{"formula": "CuPdVO6", "sg": "P21/m", "case": "interstitial O, in the growth that favours it most", "xc": "ML-r²SCAN with HSE06 band edges", "remark": "further charges may be stable", "formation energy with the Fermi level at midgap [eV]": 2.17}
{"formula": "CdMg2S3", "sg": "Cc", "case": "Mg self-interstitial, under the most favorable growth conditions for the defect", "xc": "ML-r²SCAN with HSE06 band edges", "remark": "further charges may be stable", "formation energy with the Fermi level at midgap [eV]": 1.28}
{"formula": "MgZnSe2", "sg": "I-42d", "case": "Ga on Zn's site, in the growth that favours it most", "xc": "ML-r²SCAN+rVV10 with HSE06 band edges", "remark": "further charges may be stable", "formation energy with the Fermi level at midgap [eV]": -0.10}
{"formula": "NbO2 (niobium dioxide)", "sg": "I41/a", "case": "F substituting for O, under the most favorable growth conditions for the defect", "xc": "ML-r²SCAN with HSE06 band edges", "remark": "further charges may be stable", "formation energy with the Fermi level at midgap [eV]": 0.21}
{"formula": "O4Sc3V", "sg": "P-43m", "case": "N substituting for O, under the most favorable growth conditions for the defect", "xc": "ML-r²SCAN+rVV10 with HSE06 band edges", "remark": "further charges may be stable", "formation energy with the Fermi level at midgap [eV]": 0.33}
{"formula": "AsCsSe2", "sg": "Pbca", "case": "Cs self-interstitial, under the most favorable growth conditions for the defect", "xc": "ML-r²SCAN+rVV10 with HSE06 band edges", "remark": "further charges may be stable", "formation energy with the Fermi level at midgap [eV]": 2.47}
{"formula": "BiSe2", "sg": "C2/m", "case": "Sb on Se's site", "xc": "an ML model of the study of a defect (r²SCAN, against HSE06's band edges)", "remark": "further charges may be stable", "mid-gap defect formation energy in the most favourable chemical-potential limit [eV]": 1.60}
{"formula": "GeNb2O6", "sg": "C2/c", "case": "W substituting for Nb", "xc": "an ML model of the study of a defect (r²SCAN, against HSE06's band edges, with one trapped carrier's self-interaction removed)", "remark": "further charges may be stable", "mid-gap defect formation energy in the most favourable chemical-potential limit [eV]": -0.67}
{"formula": "BiCoC3O3", "sg": "I41/amd", "case": "Eu on Bi's site", "xc": "an ML model of the study of a defect (r²SCAN+rVV10, against HSE06's band edges)", "remark": "further charges may be stable", "mid-gap defect formation energy in the most favourable chemical-potential limit [eV]": 1.57}
{"formula": "Al2GeS", "sg": "I-42d", "case": "Ge on the S site, under the most favorable growth conditions for the defect", "xc": "ML-r²SCAN with HSE06 band edges", "remark": "further charges may be stable", "formation energy with the Fermi level at midgap [eV]": 1.19}
{"formula": "BaSnO3 (barium stannate)", "sg": "Pm-3m", "case": "H interstitial defect, under the most favorable growth conditions for the defect", "xc": "ML-r²SCAN with HSE06 band edges", "remark": "further charges may be stable", "formation energy with the Fermi level at midgap [eV]": -0.06}
{"formula": "Cd2GeSiP4", "sg": "I-4", "case": "Er on Cd's site, in the growth that favours it most", "xc": "ML-r²SCAN with HSE06 band edges", "remark": "further charges may be stable", "formation energy with the Fermi level at midgap [eV]": 1.66}
{"formula": "Ca3Ti2O7", "sg": "Cmc21", "case": "K on Ca's site", "xc": "an ML model of the study of a defect (r²SCAN, against HSE06's band edges)", "remark": "further charges may be stable", "mid-gap defect formation energy in the most favourable chemical-potential limit [eV]": 0.94}
{"formula": "ordered Ba2Sn0.5Ge0.5P2", "sg": "I-42d", "case": "K substituting for Ba, under the most favorable growth conditions for the defect", "xc": "ML-r²SCAN+rVV10 with HSE06 band edges", "remark": "further charges may be stable", "formation energy with the Fermi level at midgap [eV]": 0.46}
{"formula": "AsO4Ta", "sg": "P21/m", "case": "O vacancy defect, under the most favorable growth conditions for the defect", "xc": "ML-r²SCAN+rVV10 with HSE06 band edges", "remark": "further charges may be stable", "formation energy with the Fermi level at midgap [eV]": 1.50}
{"formula": "CuP10", "sg": "P-1", "case": "Si substituting for P, under the most favorable growth conditions for the defect", "xc": "ML-r²SCAN+rVV10 with HSE06 band edges", "remark": "further charges may be stable", "formation energy with the Fermi level at midgap [eV]": 1.04}